Ga6Sn3Te8S4 [P2/c] by ML-HSE06 → optical dielectric constant 9.0